Learned estimates of DFT results (not calculations):

Calculations on melt-quenched amorphous Co$_{75}$Ta$_{19}$Ti$_{6}$ with ML-DFT (r2SCAN) (remark: a learned potential made the glass) yield an average coordination number Z of 12.5.
With ML-r2SCAN shifted to the HSE06 gap, we obtain for Ag$_{2}$KPO$_{2}$S$_{2}$ (C2) a constringence of 18.3.
With ML-DFT (r2SCAN), we obtain for triclinic BaSnF4 (P-1, No. 2) an E$_{g}$ (r2SCAN, no SOC) of 3.96 eV.
Calculations on Tl$_{11}$K$_{8}$ (R$\bar{3}$c) with ML-DFT (r2SCAN) yield a R at λ = 550 nm of 57.1 %.